# ML estimates for real and hypothetical materials

4H-SiC with an amorphous Lu₂Ba₂O₅ overlayer was studied in ML-r2SCAN with hybrid band edges (remark: a learned potential made the glass; this method failed a lab check), where its electron barrier height equals -0.17 eV.
amorphous La41Si39Pb20 oxide was studied in ML-r2SCAN+rVV10 (remark: a learned potential made the glass), where its energy of formation from the elements equals -3.11 eV/atom.
TiMoAs₄ (Cm, #8) was studied in ML-DFT-HSE06, where its estimated band-gap energy equals 0.00 eV.
a-Ta₂O₅–SrO–MgO (72.4 mol% Ta₂O₅, 19 mol% SrO, 8.6 mol% MgO) was studied in ML-DFT-r2SCAN (remark: a learned potential made the glass), where its zero-frequency dielectric constant equals 18.1.
Within ML-DFT-HSE06, the (101) surface plane of Cu₃SiO₄ (P4/n, #85) (from the bulk band edges) is found to have an ionisation energy of 6.36 eV.
Within ML-r2SCAN+D3, a-Ge₂₅Te₆₈S₇ (at.%) (remark: a learned potential made the glass) is found to have an estimated Eg (without band tails) of 0.97 eV.
the PbTiO₃/AgNbO₃ heterojunction, strained to SrTiO₃ (001) was studied in an ML model of a dielectric-dependent hybrid + SOC (remark: this method failed a lab check), where its valence band offset Ev(first layer) − Ev(second layer) equals 0.27 eV.
ZrScBiO₆ (Pccn, #56) was studied in ML-r2SCAN and HSE06, where its static relative permittivity equals 21.9.